Surrogate-model predictions

When CuInS₂(101)/InGaP₂(100) [zincblende (110)] is calculated with estimated r2SCAN+rVV10, the work of separation W_sep is 0.84 J/m^2.

When PrB₆(111)/Cr₃C(010) is calculated with estimated r2SCAN+rVV10, the work of separation W_sep is 3.99 J/m^2.

When Fm-3m HgF2(110) on Fm-3m CdO(100) is calculated with estimated r2SCAN+rVV10, the work of separation W_sep is 1.05 J/m^2.

We ran estimated r2SCAN+rVV10 on TaB(010)/Ag₃PS₄(100) (remark: this method failed a lab check: work of separation) and found that its work of separation W_sep is 3.09 J/m^2.

When the SnO₂(100) (rutile type)–Sn(100) interface is calculated with estimated r2SCAN+rVV10 (remark: this method failed a lab check: a work of adhesion's change between two substrates), the work of separation W_sep is 0.86 J/m^2.

When Y₂SiO₅(11-1)/In₄Sn₃O₁₂(001) is calculated with estimated r2SCAN+rVV10, the work of separation W_sep is 1.74 J/m^2.

We ran estimated r2SCAN+rVV10 on Pnma HfSi(110) on Fd-3m PrPt2(100) and found that its work of separation W_sep is 3.24 J/m^2.

When Pm-3m HoTl(100) on P4/nmm WO3(001) is calculated with estimated r2SCAN+rVV10 (remark: this method failed a lab check: work of separation), the work of separation W_sep is 3.87 J/m^2.